Q: What does ML-r²SCAN+rVV10 with HSE06 band edges give for YbSi₂(101̄1)/tetragonal BaTiO₃(110) (remark: this method failed a lab check)?
A: The electron injection barrier is 0.02 eV.